Neural-network predictions for real and hypothetical materials.

When Al_Zn in ordered Mg0.5Hg0.25Zn0.25Se in I-42m is calculated with ML-hybrid DFT (HSE06) (remark: further charges may be stable), the (+/0) CTL above the VBM is 2.14 eV.
When In_Sr in Sr2In2O5 in Ima2 is calculated with ML-hybrid DFT (HSE06) (remark: further charges may be stable), the (+/0) CTL above the VBM is 2.31 eV.
When Va_Cs in Cs3VO2S2 in Imm2 is calculated with ML-r2SCAN with HSE06 band edges (remark: further charges may be stable), the (+/0) CTL above the VBM is 0.52 eV.
We ran ML-r2SCAN with HSE06 band edges on Ni_Ag in RbAg3S2 in C2/m (remark: further charges may be stable) and found that its (+/0) CTL above the VBM is 0.58 eV.
When N on O's site in Sr3(GaO3)2 in Pnna is calculated with ML-hybrid DFT (HSE06) (remark: further charges may be stable), the (+/0) CTL above the VBM is 0.90 eV.
We ran ML-r2SCAN+rVV10 with HSE06 band edges on Li_i in Bi2Se2S in R3m (remark: further charges may be stable) and found that its (+/0) CTL above the VBM is 1.08 eV.
We ran ML-r2SCAN with HSE06 band edges on F_O in ordered Mg0.5Zn0.5O in Pmc21 (remark: further charges may be stable) and found that its (+/0) CTL above the VBM is 3.79 eV.
When v_C in Al4C2SeO in I-4 is calculated with ML-r2SCAN with HSE06 band edges (remark: further charges may be stable), the (+/0) CTL above the VBM is 1.83 eV.
When Al on Zn's site in CdZn2Se3 in Cc is calculated with ML-hybrid DFT (HSE06) (remark: further charges may be stable), the (+/0) CTL above the VBM is 2.05 eV.
We ran ML-DD-RSH-CAM on S_N in pyrite-type SiN2 (remark: further charges may be stable) and found that its (+/0) CTL above the VBM is 5.01 eV.
When Se_As in BaGe2As2 in P42mc is calculated with ML-hybrid DFT (HSE06) (remark: further charges may be stable), the (+/0) CTL above the VBM is 0.71 eV.
We ran ML-r2SCAN+rVV10 with HSE06 band edges on interstitial O in WO(V2O7) in C2/m (remark: further charges may be stable) and found that its (+/0) CTL above the VBM is 1.62 eV.